Surrogate-model predictions

estimated r2SCAN+rVV10 gives Ir(100) grown on Ni₃Si(110) a work of separation of 4.99 J/m².
estimated r2SCAN+rVV10 gives P4/mbm Nb3Si2(110) on P4/mbm Mo3B2(201) a work of separation of 4.66 J/m².
estimated r2SCAN+rVV10 gives Re(0001) grown on CoGe(100) a work of separation of 4.08 J/m².
estimated r2SCAN+rVV10 predicts that Pt(111) grown on YSi(010) has a work of separation of 3.95 J/m².
estimated r2SCAN+rVV10 gives R-3c LaAlO3(10-11) on P-3m1 HfS2(0001) a work of separation of 0.29 J/m².
estimated r2SCAN+rVV10 gives Ta(100) grown on NbTe₄(100) a work of separation of 2.8 J/m².
estimated r2SCAN+rVV10 predicts that Ta(110) grown on Ir₃Si₄(100) has a work of separation of 4.31 J/m².
estimated r2SCAN+rVV10 gives the Ce(001)/Al-terminated V₂AlC(0001) interface (remark: this method has passed no lab check, and failed one on pairs that react) a work of separation of 2.6 J/m².
estimated r2SCAN+rVV10 predicts that ZrH₂(101) grown on VH₂(111) has a work of separation of 2.17 J/m².
estimated r2SCAN+rVV10 gives IrGe₄(0001) grown on Pd₇Se₄(110) a work of separation of 2.44 J/m².
estimated r2SCAN+rVV10 predicts that Y₅Ge₃(0001) grown on PdAs₂(111) has a work of separation of 3.16 J/m².
estimated r2SCAN+rVV10 predicts that NbGa₃(112) grown on Sr₂Sn(001) (remark: this method failed a lab check: work of separation) has a work of separation of 1.59 J/m².